Approximate values from a learned model for known or invented materials (not first-principles results).

compound & symmetry & system & functional & phonon frequency below which 50% of the heat is carried [cm⁻¹] \\
\hline
Sr$_2$Ni$_3$F$_{10}$ & C2/m & evaluated at temperature T = 300 K & ML-r²SCAN+U & 54.7 \\
SbIrSe & P21/c & at 300 K & ML-r2SCAN & 62.2 \\
NiSi3P4 & Cm & at 300 K & ML-r2SCAN & 78.8 \\
Cs$_2$Sb$_3$As$_3$Te & P$\bar{1}$ & evaluated at temperature T = 300 K & ML-r²SCAN+rVV10 & 20.2 \\
ScNbPt2Sn2 & C2221 & at 300 K & ML-r2SCAN & 49.2 \\
Sm$_2$ZnTiO$_6$ & P2$_1$/c & evaluated at temperature T = 300 K & ML-r²SCAN+U & 54.8 \\
Ba$_9$Al$_{12}$In$_3$Cu$_3$S$_{32}$ & C222 & evaluated at temperature T = 300 K & ML-r²SCAN+rVV10 & 27.9 \\
PbMoF$_5$ & C2/c & evaluated at temperature T = 300 K & ML-r²SCAN+U & 54.2 \\
SrMn$_2$Sb$_2$ & P$\bar{3}$m1 & evaluated at temperature T = 300 K & ML-r²SCAN+rVV10 & 52.2 \\
ordered Mg$_{0.4}$Zn$_{0.4}$Cd$_{0.2}$Te$_{0.8}$S$_{0.2}$ & P2$_1$/m & evaluated at temperature T = 300 K & ML-r²SCAN+rVV10 & 27.7 \\
ScGa2MoO6 & C2/c & at 300 K & ML-r²SCAN+U & 66.9 \\
Cu$_2$PdSiS$_4$ & Fmm2 & evaluated at temperature T = 300 K & ML-r2SCAN & 38.3 \\
KPb$_2$IrO$_6$ & Pnnm & evaluated at temperature T = 300 K & ML-r²SCAN+U & 40.7 \\
YThAu$_2$AlSn & P$\bar{4}$m2 & evaluated at temperature T = 300 K & ML-r2SCAN & 37.0 \\
Ag$_{47}$RhS$_{24}$ & Amm2 & evaluated at temperature T = 300 K & ML-r2SCAN & 27.2 \\
NaMnYF$_6$ & P321 & evaluated at temperature T = 300 K & ML-r²SCAN+U & 43.8 \\
potassium thiogallate (KGaS$_2$) & C2/c & evaluated at temperature T = 300 K & ML-r²SCAN+rVV10 & 46.2 \\
FrMgH$_3$ & R$\bar{3}$m & evaluated at temperature T = 300 K & ML-r2SCAN & 34.6 \\
cadmium selenate (CdSeO$_4$) & P2$_1$/c & evaluated at temperature T = 300 K & ML-r2SCAN & 41.1 \\
Y2MgTe4 & P63/mcm & at 300 K & ML-r²SCAN+rVV10 & 34.3 \\
CaGaB$_3$O$_7$ & Cmme & evaluated at temperature T = 300 K & ML-r2SCAN & 111 \\
Ca$_3$OTe$_2$ & I2$_1$3 & evaluated at temperature T = 300 K & ML-r²SCAN+rVV10 & 36.9 \\
RbCoF$_6$ & Pmmn & evaluated at temperature T = 300 K & ML-r²SCAN+U & 47.0 \\
aluminium titanate (Al$_2$TiO$_5$) & Cmcm & evaluated at temperature T = 300 K & ML-r²SCAN+U & 96 \\
Sr$_2$ZnSbAs & P2$_1$/m & evaluated at temperature T = 300 K & ML-r²SCAN+rVV10 & 37.8 \\
PrDy$_2$O$_4$I & P4/mmm & evaluated at temperature T = 300 K & ML-r2SCAN & 80.4 \\
ZnGa2Te2Po2 & P1 & at 300 K & ML-r²SCAN+rVV10 & 29.2 \\
Be$_5$Sb$_2$Te$_4$ & I4$_1$/amd & evaluated at temperature T = 300 K & ML-r2SCAN & 59.2 \\
Ba5AgSbTe10As4 & P-4 & at 300 K & ML-r²SCAN+rVV10 & 21.2 \\
Ba$_6$Hf$_2$Ti$_2$Ge$_5$O$_{24}$ & P4$_2$/mmc & evaluated at temperature T = 300 K & ML-r2SCAN & 57.4 \\
Er$_2$OS$_2$ & P2$_1$/c & evaluated at temperature T = 300 K & ML-r2SCAN & 44.1 \\
K$_3$AlO$_3$ & C2/m & evaluated at temperature T = 300 K & ML-r2SCAN & 60.7 \\